Surrogate-model predictions

Q: What does ML-HSE06 give for the Se_Si substitutional defect as a nearest neighbour of the Ni_i defect in 4H-SiC (space group P63mc)?
A: The binding energy (positive if they attract) (Se_Si(0) + Ni_i(-1) → Se_Si–Ni_i(-1)) is 0.87 eV.

Task: estimate the estimated HSE06 result for a complex of Sr substituting for Ga and a Ti atom occupying a Ga site in wurtzite GaN.
Answer: binding energy for all-neutral constituents 2.97 eV